Read every value below as a machine-learned estimate of what the stated method would give, not as a calculation or measurement. Some random noise has been added.

Using estimated HSE06, we find that the binding energy for SiGe (F-43m) with Ni substituting for Ge sitting right next to the Co_i defect (remark: all defects neutral) is 1.4 eV.
Our estimated HSE06 estimate of the trapping energy (energy released when the neutral cluster binds one more neutral interstitial) for a single Sc interstitial held at a vacancy whose nearest neighbours include four Al in silicon is about 1.25 eV.
Using estimated HSE06, we find that the interstitial trapping energy for Si containing a single Nb interstitial attached to a vacant site bordered by four Al in substitutional positions (remark: all defects neutral) is 1.5 eV.
Result for the dopant-decorated vacancy Ge3PV in Si (Fd-3m), estimated HSE06 level, vacancy-dopant cluster binding energy (amount by which the neutral cluster lies below all its isolated neutral parts): 3.3 eV.
We consider Ge (Fd-3m) containing substitutional Al on the Ge site and a single Cr atom replacing Ge as nearest neighbours, for which the estimated HSE06 binding energy (drop in energy from two distant neutral defects to one neutral pair) is about -0.2 eV.
Estimated HSE06 predicts the total binding energy (fully separated minus clustered, neutral charge states throughout) for a single BiCV defect in Ge to be about 2.2 eV.
[estimated HSE06] The binding energy for the 1NN complex of Pt at an interstitial site with the Ti_i defect in germanium (remark: all defects neutral) is 1.3 eV.
The table lists the estimated HSE06 defect-pair binding energy (all species neutral, positive for attraction) for the nearest-neighbour configuration of Mn on a host lattice site and one Cu atom in an interstitial position in Si as 2.16 eV.
As for the Ru interstitial and an interstitial S atom side by side in SiGe, ordered as zinc blende (the real alloy is random) (remark: all defects neutral), the pairwise binding energy with estimated HSE06 comes out at about 0.97 eV.
What does estimated HSE06 give for the pair binding energy (neutral charge states, negative if unbound) of the first-neighbour pair formed by one Pd atom in place of a host Si atom and a single B interstitial in SiGe? 3.1 eV.
Evaluating the binding energy (energy released when two neutral defects form a neutral pair) for one Mn atom in an interstitial position adjacent to an extra Ru atom between lattice sites in SiGe, ordered as zinc blende (the real alloy is random) with estimated HSE06 gives 0.99 eV.
For the neutral-state binding energy for O at an interstitial site and Ga occupying one Ge site on neighbouring sites in Ge, the estimated HSE06 value is 0.8 eV.
